Estimates for ideal, clean interfaces

ML-estimated r²SCAN+rVV10 gives tetragonal V3S(110) grown on tetragonal TaTe4(100) a work of separation per unit area of 1.3 J/m2. ML-estimated r²SCAN+rVV10 gives tetragonal Zr2Ni(110) grown on tetragonal MgSb2O6(101) (remark: this method failed a lab check: work of separation) a work of separation per unit area of 4.8 J/m2. ML-estimated r²SCAN+rVV10 predicts that orthorhombic YSi(001) grown on orthorhombic TaB(010) has a work of separation per unit area of 3.3 J/m2. ML-estimated r²SCAN+rVV10 gives cubic Pb(100) grown on tetragonal Ca4Sb2O(001) (remark: this method failed a lab check: work of separation) a work of separation per unit area of 0.6 J/m2. ML-estimated r²SCAN+rVV10 predicts that monoclinic LuNbO4(010) grown on trigonal MgI2(0001) has a work of separation per unit area of 0.3 J/m2. ML-estimated r²SCAN+rVV10 predicts that cubic Mo(100) grown on tetragonal MgTa2O6(100) (remark: this method failed a lab check: work of separation) has a work of separation per unit area of 2 J/m2. ML-estimated r²SCAN+rVV10 predicts that La(111) on top of Ti-terminated Ti5Si3(10−11) (remark: this method has passed no lab check, and failed one on pairs that react) has an interface separation energy of 2.6 J/m2. ML-estimated r²SCAN+rVV10 gives Fm-3m TiN(100) on I-42m Ag2ZnSnS4(001) (remark: this method failed a lab check: work of separation) a work of separation per unit area of 0.7 J/m2.